Machine-learning estimates, not calculations

When the Cl–Ta complex (Cl_i–Ta_Ga) in beta-Ga2O3 is calculated with ML-predicted HSE06 (remark: shallow levels aren't counted), the acceptor ionization energy (0/-) is 4.04 eV.

We ran ML-predicted HSE06 on the Li–vacancy complex (Li_i–v_C) in 4H-SiC and found that its binding energy for Fermi level at the valence band maximum (energy cost of separating the pair) is -0.09 eV.

When Sn migration by the vacancy mechanism in ZnSe (space group F-43m) (zinc-blende, on Zn's site, paired with a vacancy of Zn, charge -2) is calculated with estimated r²SCAN, the migration barrier is 1.62 eV.

When the O–Cr complex (O_i–Cr_i) in ferroelectric orthorhombic HfO2 is calculated with ML-predicted HSE06, the binding energy for Cr_i^{2+} + O_i^{0} → (Cr_i-O_i)^{2+} (energy cost of separating the pair) is 1.05 eV.

When the Al–Ag complex (Al_Ga–Ag_Ga) in zinc-blende GaAs is calculated with surrogate HSE06 (remark: shallow levels aren't counted), the trap level Et − Ev (-/2-) is 0.58 eV.

When the Se–In complex (Se_S–In_Mo) in 2H-MoS2 (space group P63/mmc) is calculated with ML-HSE06, the binding energy for In_Mo^{2-} + Se_S^{0} → (In_Mo-Se_S)^{2-} (energy cost of separating the pair) is -0.04 eV.

We ran ML-estimated HSE06 on the Cu–C complex (Cu_i–C_Ti) in rutile TiO2 and found that its binding energy for C_Ti^{0} + Cu_i^{+} → (C_Ti-Cu_i)^{+} (energy cost of separating the pair) is 0.95 eV.

We ran ML-HSE06 on the Ti–Na complex (Ti_In–Na_Ga) in CuAu-type In0.5Ga0.5As (ordered alloy structure) (remark: shallow levels aren't counted) and found that its acceptor ionization energy (0/-) is 0.02 eV.

We ran estimated HSE06 on the vacancy–In complex (v_N–In_Ga) in wurtzite GaN (space group P63mc) and found that its binding energy for neutral defects (energy cost of separating the pair) is 0.75 eV.

We ran ML-estimated HSE06 on the Y–B complex (Y_B–B_N) in h-BN (space group P63/mmc) (remark: shallow levels aren't counted) and found that its trap level Et − Ev (-/2-) is 4.5 eV.

When the vacancy–Cu complex (v_O–Cu_Si) in alpha-quartz SiO2 is calculated with ML-predicted HSE06, the binding energy for Fermi level at the valence band maximum (energy cost of separating the pair) is 2.43 eV.

When Fe interstitial migration in rhombohedral LiTaO3 (q = 0) is calculated with ML-predicted r²SCAN, the migration barrier is 0.76 eV.

We ran surrogate HSE06 on the W–Ta complex (W_Zr–Ta_Zr) in monoclinic ZrO2 (space group P21/c) and found that its binding energy for Fermi level in the middle of the gap (energy cost of separating the pair) is -0.18 eV.

When vanadium interstitial migration in zinc-blende AlAs (q = +2) is calculated with estimated HSE06, the migration barrier is 1.69 eV.

When a vacancy of B next to interstitial F in cubic BAs (space group F-43m) is calculated with estimated HSE06, the binding energy for neutral defects (energy cost of separating the pair) is 2.74 eV.

When Cl interstitial migration in bulk 2H-WS2 (q = -1) is calculated with ML-r²SCAN, the migration barrier is 1.08 eV.

When the Fe–In complex (Fe_i–In_C) in diamond (C) is calculated with ML-estimated HSE06 (remark: shallow levels aren't counted), the trap level Et − Ev (+/0) is 2.25 eV.

When the W–Al complex (W_Ga–Al_Ga) in cubic GaP is calculated with ML-predicted HSE06, the binding energy for Fermi level at the conduction band minimum (energy cost of separating the pair) is 0.03 eV.

When the Be–Ge complex (Be_i–Ge_Si) in β-Si3N4 (space group P63/m) is calculated with estimated HSE06, the binding energy for Ge_Si^{2-} + Be_i^{0} → (Ge_Si-Be_i)^{2-} (energy cost of separating the pair) is 1.08 eV.

When the Mg–As complex (Mg_Zn–As_O) in InGaZnO4 (space group P2/m) (ordered alloy structure) is calculated with ML-HSE06, the binding energy for Fermi level at the valence band maximum (energy cost of separating the pair) is -0.13 eV.

When the Na–P complex (Na_i–P_Si) in diamond cubic Si (space group Fd-3m) is calculated with ML-HSE06, the binding energy for Fermi level at the conduction band minimum (energy cost of separating the pair) is 0.07 eV.

We ran ML-predicted HSE06 on Al on Zr's site next to W on Hf's site in HfZrO4 (space group Pc) (an ordered alloy) (remark: shallow levels aren't counted) and found that its trap level Et − Ev (-/2-) is 4.86 eV.

When C on Al's site next to interstitial Cr in alpha-Al2O3 (space group R-3c) is calculated with ML-predicted HSE06, the binding energy for C_Al^{0} + Cr_i^{+} → (C_Al-Cr_i)^{+} (energy cost of separating the pair) is 2.88 eV.

We ran ML-estimated HSE06 on Ag on Zn's site next to Sn on Zn's site in ZnTe (space group F-43m) and found that its binding energy for neutral defects (energy cost of separating the pair) is 1.01 eV.

We ran estimated HSE06 on the Mo–Cu complex (Mo_Zn–Cu_Zn) in B4 ZnO and found that its binding energy for Cu_Zn^{0} + Mo_Zn^{+} + e⁻ → (Cu_Zn-Mo_Zn)^{0} (energy cost of separating the pair) is 0.57 eV.

We ran ML-estimated r²SCAN on Ar interstitial migration in wurtzite AlN (q = 0) and found that its migration barrier is 1.08 eV.

We ran surrogate HSE06 on vacancy-assisted diffusion of substitutional Se on N sites in orthorhombic Si2N2O (q = 0) and found that its migration barrier is 4.98 eV.

We ran ML-estimated r²SCAN on Fe interstitial migration in rhombohedral LaAlO3 (q = +3) and found that its migration barrier is 2.11 eV.

We ran ML-HSE06 on B on La's site next to F on O's site in hexagonal La2O3 (space group P-3m1) (remark: shallow levels aren't counted) and found that its trap level Et − Ev (-/3-) is 4.93 eV.

When I on Ge's site next to interstitial Be in diamond-cubic Ge (space group Fd-3m) is calculated with estimated HSE06, the binding energy for I_Ge^{+} + Be_i^{0} → (I_Ge-Be_i)^{+} (energy cost of separating the pair) is 1.01 eV.

When the S–Nb complex (S_O–Nb_Ge) in alpha-quartz GeO2 is calculated with ML-estimated HSE06, the binding energy for Nb_Ge^{+} + S_O^{2+} → (Nb_Ge-S_O)^{3+} (energy cost of separating the pair) is -0.71 eV.

We ran estimated r²SCAN on Pd interstitial migration in bixbyite Y2O3 (q = +1) and found that its migration barrier is 0.82 eV.